Estimates for ideal, clean interfaces

ML-estimated r2SCAN+rVV10 run on Re(0001) on TeO2(101) (paratellurite structure) (remark: this method failed a lab check: a work of adhesion's change between two substrates) finished: W_sep = 1.6 J/m2
ML-estimated r2SCAN+rVV10 run on Fd-3m MgAl2O4(100) on top of I-4 ZnIn2Se4(001) finished: W_sep = 1.1 J/m2
ML-estimated r2SCAN+rVV10 run on P63/mmc Dy(10-11) on top of P-6m2 MoP(0001) finished: W_sep = 3.9 J/m2
ML-estimated r2SCAN+rVV10 run on P42/mnm MoO2(100) on top of P42/mnm SnO2(101) (remark: this method failed a lab check: work of separation) finished: W_sep = 1.5 J/m2
ML-estimated r2SCAN+rVV10 run on Im-3m W(111) on top of P63/mmc Zr3Al3C5(0001) finished: W_sep = 3.3 J/m2
ML-estimated r2SCAN+rVV10 run on P42/n Nb3Si(100) on top of Fm-3m NdSb(100) finished: W_sep = 2 J/m2
ML-estimated r2SCAN+rVV10 run on P42/mnm MnO2(100) on top of P212121 BaSiO3(001) finished: W_sep = 0.9 J/m2
ML-estimated r2SCAN+rVV10 run on Fm-3m Ir(111) on top of P21/c HfO2(111) (remark: this method failed a lab check: work of separation) finished: W_sep = 1.4 J/m2
ML-estimated r2SCAN+rVV10 run on C2/c ZnSiO3(100) on top of Ibam SiS2(100) finished: W_sep = 0.3 J/m2
ML-estimated r2SCAN+rVV10 run on Cmcm VB(001) on top of C2/m Ni3Sn4(20-1) finished: W_sep = 3.4 J/m2
ML-estimated r2SCAN+rVV10 run on I4/mcm Hf2Si(001) on top of P4/nmm NdOCl(001) (remark: this method failed a lab check: work of separation) finished: W_sep = 0.9 J/m2
ML-estimated r2SCAN+rVV10 run on Pm-3m LaCd(100) on top of Fm-3m Cu(110) finished: W_sep = 2.7 J/m2
ML-estimated r2SCAN+rVV10 run on Fd-3m LaNi2(100) on C2/m BaBiO3(010) (remark: this method failed a lab check: work of separation) finished: W_sep = 3.3 J/m2
ML-estimated r2SCAN+rVV10 run on Fm-3m Th(100) on top of I4/mmm Na4OI2(001) (remark: this method failed a lab check: work of separation) finished: W_sep = 0.3 J/m2
ML-estimated r2SCAN+rVV10 run on Pm-3m NbRh3(100) on top of R-3m YOF(0001) (remark: this method failed a lab check: work of separation) finished: W_sep = 0.7 J/m2
ML-estimated r2SCAN+rVV10 run on P63/mcm Y5Ge3(0001) on top of P6/mmm ThNi2(0001) finished: W_sep = 3.3 J/m2